These calculated values have been blurred a little, so none is exact

[approximate HSE06] β-Ga2O3, one Be atom in place of a host Ga atom with N occupying one O site as its nearest neighbour: binding energy (positive if they attract) (between neutral defects) = 1.2 eV
[approximate HSE06] HfZrO4 [Pc], Al on Hf's site next to Ta on Hf's site, an ordered alloy: neutral complex dissociation energy = 3.91 eV
[approximate HSE06] monoclinic HfO2, one Ti atom in place of a host Hf atom as a nearest neighbour of Al on the Hf sublattice: 0/-1 charge-state transition energy above the VBM = 0.8 eV
[approximate HSE06] monoclinic ZrO2, Ca_Zr-N_O complex (remark: Ca_Zr–N_O(+5) may not be converged; the host may rearrange around Ca_Zr(0)): binding energy (positive if they attract) (Ca_Zr(0) + N_O(+5) → Ca_Zr–N_O(+5)) = 1.11 eV
[approximate HSE06] 4H-SiC, complex of C on the Si sublattice and an extra C atom between lattice sites at nearest-neighbour separation: binding energy (positive if they attract) (C_Si(0) + C_i(+1) → C_Si–C_i(+1)) = 3.14 eV
[approximate HSE06] low quartz (SiO2), As_Si-C_O complex (remark: As_Si–C_O(-3) has rearranged away from the named sites; the host may rearrange around As_Si–C_O(-3); As_Si–C_O(-3) may not be converged; As_Si–C_O can rearrange into a lower defect): binding energy for E_F pinned at the conduction band's bottom = -0.87 eV
[approximate r2SCAN] TiO2 [I41/amd], Au migration by the interstitial mechanism, anatase, charge +1: kinetic barrier to long-range diffusion (in all three dimensions) = 0.98 eV
[approximate HSE06] rhombohedral LaAlO3 [R-3c], missing oxygen atom beside the aluminum vacancy: binding energy (positive if they attract) (v_Al(-3) + v_O(0) → v_Al–v_O(-3)) = 0.51 eV
[approximate HSE06] zinc-blende SiGe, nearest-neighbor pair of a V_Si vacancy and a vacancy on the Si site, an ordered alloy (remark: v_Si–v_Si(+1) can rearrange into a lower defect; v_Si–v_Si(0) can rearrange into a lower defect; v_Si–v_Si can rearrange into a lower defect): transition level below conduction band (+1/0) = 1.07 eV
[approximate HSE06] α-Al2O3, C_Al-Ca_Al complex (remark: C_Al–Ca_Al(-6) can rearrange into a lower defect; C_Al–Ca_Al(-6) has rearranged away from the named sites; the host may rearrange around C_Al–Ca_Al(-6); C_Al–Ca_Al(-6) may not be converged; the host may rearrange around C_Al(-3)): binding energy of the -6 complex = 0.65 eV
[approximate r2SCAN] ZnO, interstitial Ru atom in charge state +3, wurtzite, unpaired electrons: 1 (remark: The search reached its limit of time before it had tried every likely hop, so a lower path is likelier than usual): migration barrier (in all three dimensions) = 1.25 eV
[approximate r2SCAN] Si2N2O [Cmc21], F_N with a neighbouring V_N, q = +3, orthorhombic (remark: r2SCAN's barrier changed by -0.31 eV from the smaller supercell to the larger, so it may not be converged in the cell's size; The guest and the vacancy have formal charges of one sign, so they may repel, and be kept together only by the definition; At the highest saddle the closed shell isn't the lowest electronic state): kinetic barrier to long-range diffusion (along [0 1 0]) = 4.05 eV
[approximate HSE06] hexagonal GaN, Cd substituting for Ga next to a missing Ga atom (remark: Cd_Ga–v_Ga(0) can rearrange into a lower defect; the host may rearrange around Cd_Ga–v_Ga(0); Cd_Ga–v_Ga can rearrange into a lower defect): binding energy (positive if they attract) (Cd_Ga(-1) + v_Ga(+1) → Cd_Ga–v_Ga(0)) = 0.83 eV
[approximate HSE06] zinc-blende GaAs, C on As's site next to Cu on Ga's site: binding energy (positive if they attract) (C_As(-1) + Cu_Ga(-1) → C_As–Cu_Ga(-2)) = -0.59 eV
[approximate HSE06] diamond-cubic Ge [Fd-3m], As on the Ge sublattice and one C atom in place of a host Ge atom on neighbouring sites: complex binding energy, As_Ge(+1) + C_Ge(0) + e⁻ → As_Ge–C_Ge(0) = -0.13 eV